Estimated by a model fitted to DFT

P on O's site next to W on Hf's site in monoclinic HfO2 was studied in ML-estimated HSE06 (remark: shallow levels aren't counted), where its -1/-2 level relative to the VBM equals 5.03 eV.
Mg on Si's site next to O on Si's site in 4H-SiC was studied in surrogate HSE06 (remark: shallow levels aren't counted), where its transition level above valence band (-1/-2) equals 2.18 eV.
Within ML-predicted HSE06, a single In atom replacing Zr directly beside the Ca_Zr substitutional defect in m-ZrO2 is found to have a binding energy (positive if they attract) (Fermi level at mid-gap) of -0.27 eV.
Within ML-estimated HSE06, the nearest-neighbour configuration of substitutional C on the Ge site and substitutional Mg on the Ge site in diamond-cubic Ge is found to have a binding energy of the pair in charge state -2 of 0.76 eV.
Within estimated HSE06, a complex of Ge substituting for Sc and N on the O site in cubic Sc2O3 is found to have a binding energy (attraction positive) for Ge_Sc(+1) + N_O(+3) → Ge_Sc–N_O(+4) of 0.53 eV.
Within surrogate HSE06, the C_N-Fe_i complex in wurtzite GaN (space group P63mc) (remark: shallow levels aren't counted) is found to have a charge transition level (+1/0) below the conduction band minimum of 1.34 eV.
Within ML-predicted HSE06, interstitial Co next to interstitial Mn in zinc-blende GaAs is found to have a binding energy (positive if they attract) (between neutral defects) of 0.35 eV.
Within estimated r2SCAN, F hopping via vacancies in Mo (space group Im-3m) (bcc, on Mo's site, paired with a vacancy of Mo) is found to have a long-range migration barrier of 1.25 eV.
The nearest-neighbour configuration of a single C atom replacing O and a single Sb atom replacing Al in α-Al2O3 was studied in ML-estimated HSE06, where its pair binding energy (C_O(+2) + Sb_Al(+2) → C_O–Sb_Al(+4)) equals -0.22 eV.
Within estimated HSE06, a complex of a single Zn atom replacing Si and the V_O defect at nearest-neighbour separation in alpha-quartz SiO2 is found to have a reaction energy gain for Zn_Si(-1) + v_O(0) → Zn_Si–v_O(-1) of 3.25 eV.
A complex of substitutional Ca on the Al sublattice and Mo replacing an Al atom in wurtzite AlN was studied in ML-HSE06 (remark: shallow levels aren't counted), where its ε(+1/0) above the valence band maximum equals 2.43 eV.
Within ML-predicted HSE06, a single Nb atom replacing W in the first coordination shell of Sn substituting for W in bulk 2H-WSe2 is found to have a pair binding energy at total charge -2 of -0.5 eV.
Within estimated HSE06, a nearest-neighbor pair of a Be atom occupying an In site and Ba on the In site in zinc-blende InP (space group F-43m) (remark: shallow levels aren't counted) is found to have a location of ε(0/-1) above the valence band edge of 0.49 eV.
Within ML-predicted HSE06, Pd in interstitial configuration with charge 0 in SnO (space group P4/nmm) (tetragonal) is found to have a migration barrier of 0.65 eV.
Within ML-HSE06, a complex of a Cu_Si substitution and In on the Si site in silicon (remark: shallow levels aren't counted) is found to have a transition level above valence band (-1/-2) of 1.02 eV.
Within ML-HSE06, the nearest-neighbour pair of the Sc-on-C substitution and a single O atom replacing C in C (space group Fd-3m) (remark: shallow levels aren't counted) is found to have a 0/-1 charge-state transition energy above the VBM of 2.81 eV.
The nearest-neighbour pair of one Be atom in place of a host B atom and substitutional As on the B site in h-BN (space group P63/mmc) was studied in ML-HSE06, where its binding energy (positive if they attract) (As_B(+1) + Be_B(-1) → As_B–Be_B(0)) equals 1.12 eV.